However they are worded, all statements below give machine-learned estimates of the named method's results, not calculations or measurements. Some random noise has been added.

ML-predicted HSE06 puts the binding energy (drop in energy from two distant neutral defects to one neutral pair) for MoS2 (P63/mmc) with substitutional Bi on the S site sitting right next to As occupying one Mo site at about 0.5 eV.
Using ML-predicted HSE06, we find that the defect-pair binding energy (all species neutral, positive for attraction) for the nearest-neighbour pair of an adsorbed B atom and P occupying one S site in monolayer MoS2 is 2.6 eV.
With exchange and correlation described by ML-predicted HSE06, the defect-defect binding energy for the nearest-neighbour configuration of Si occupying one Zr site and O at an interstitial site in HfZrO4 (remark: all defects neutral) is about 0.93 eV.
What does ML-predicted HSE06 give for the defect-defect binding energy of a complex of one Fe atom adsorbed on the sheet and an adsorbed Cu atom at nearest-neighbour separation in monolayer MoSe2 (remark: all defects neutral)? about 0.8 eV.
